| Formula | Theory | Unrelaxed work of separation [J/m²] |
|---|---|---|
| ZrTe2/monolayer ZrS2 junction | ML-r²SCAN+rVV10 | 0.24 |
| Cd(10-10)/monolayer PbI2 junction | ML-r²SCAN+rVV10 | 0.25 |
| IrTe2/monolayer SnO junction | ML-r²SCAN+rVV10 | 0.32 |
| Ag(111)/monolayer ZrNCl junction | ML-r²SCAN+rVV10 | 0.42 |
| 1T-TaS2/monolayer PtS2 junction | ML-r²SCAN+rVV10 | 0.28 |
| Os(10-10)/monolayer BiOCl junction | ML-r²SCAN+rVV10 | 0.63 |
| Ir(100)/monolayer Bi2Te3 junction | ML-r²SCAN+rVV10 | 2.86 |
| VS2/monolayer ZrS3 junction | ML-r²SCAN+rVV10 | 0.29 |
| Ir(111)/monolayer HfSe2 junction | ML-r²SCAN+rVV10 | 1.15 |
| V(100)/monolayer WSi2N4 junction | ML-r²SCAN+rVV10 | 1.18 |
| ZrC(100)/monolayer Bi2Se3 junction | ML-r²SCAN+rVV10 | 0.57 |
| Fe(100)/monolayer Bi2Se3 junction | ML-r²SCAN+rVV10 | 4.03 |
| As(0001)/monolayer GaSe junction | ML-r²SCAN+rVV10 | 0.24 |
| Ga(010)/monolayer SnS junction | ML-r²SCAN+rVV10 | 0.96 |
| monolayer InSe on Ag(110) | ML-r²SCAN+rVV10 | 0.62 |
| monolayer arsenene on Au(111) | ML-r²SCAN+rVV10 | 0.85 |
| monolayer GeSe on Ga(010) | ML-r²SCAN+rVV10 | 1.20 |
| NiTe2/monolayer MoSSe (S side down) junction | ML-r²SCAN+rVV10 | 0.30 |
| NiSi2(111)/monolayer ZrNCl junction | ML-r²SCAN+rVV10 | 0.27 |
| monolayer MoS2 on Cd(0001) | ML-r²SCAN+rVV10 | 0.49 |
| monolayer PdS2 on NbSe2 | ML-r²SCAN+rVV10 | 0.30 |
| monolayer SnS on AuIn2(111) | ML-r²SCAN+rVV10 | 0.59 |
| monolayer WSe2 on VSe2 | ML-r²SCAN+rVV10 | 0.31 |
| CuZn(110)/monolayer GaTe junction | ML-r²SCAN+rVV10 | 0.44 |